Machine-learning estimates, not calculations

| Formula | Space group | Case | Method | Remark | Result |
|---|---|---|---|---|---|
| rutile TiO2 | P42/mnm | Ga_Ti-N_i complex | estimated HSE06 | - | binding energy in the neutral charge state 1.81 eV |
| sphalerite (ZnS) | - | nearest-neighbour configuration of H at an interstitial site and substitutional Te on the S site | ML-estimated HSE06 | - | binding energy (positive if they attract) (between neutral defects) 0.14 eV |
| beta-Si3N4 | - | nearest-neighbor pair of tellurium replacing a nitrogen atom and indium replacing a silicon atom | surrogate HSE06 | - | binding energy of the +1 complex 1.61 eV |
| germanium | - | C_i defect paired with one Pt atom in place of a host Ge atom at nearest-neighbour distance | estimated HSE06 | - | fixed-charge binding energy for Pt_Ge(-1) + C_i(0) → Pt_Ge–C_i(-1) 1.4 eV |
| SiC | - | P(i) in the 0 charge state, 4H | ML-HSE06 | - | migration barrier 1.5 eV |
| monoclinic HfO2 | P21/c | Ca on Hf's site next to Te on O's site | ML-predicted HSE06 | - | charge-neutral pair binding energy 3.45 eV |
| Hf0.5Zr0.5O2 in hafnia's polar orthorhombic form, with Hf and Zr in alternate (001) planes | - | O vacancy and substitutional As on the Hf site side by side | estimated HSE06 | shallow levels aren't counted | thermodynamic +1/-1 level above the valence band 3.88 eV |
| A-La2O3 | - | Si occupying one La site as a nearest neighbour of Si substituting for La | estimated HSE06 | - | complex binding energy for total charge +2 0.33 eV |
| Al2O3 | R-3c | interstitial Co atom [0], corundum | surrogate r2SCAN | - | long-range migration barrier 1.75 eV |
| monoclinic Ga2O3 | - | complex of interstitial Mn and the O interstitial at nearest-neighbour separation | ML-predicted HSE06 | - | stabilization energy of the pair in Mn_i(+2) + O_i(0) → Mn_i–O_i(+2) 0.46 eV |
| silicon | - | substitutional Ag on the Si sublattice paired with Sb substituting for Si | estimated HSE06 | shallow levels aren't counted | +1/0 charge-state transition energy above the VBM 0.35 eV |
| 2H-WSe2 | P63/mmc | Ga occupying one Se site immediately neighbouring Nb substituting for W | estimated HSE06 | - | pair binding energy at total charge -2 -0.69 eV |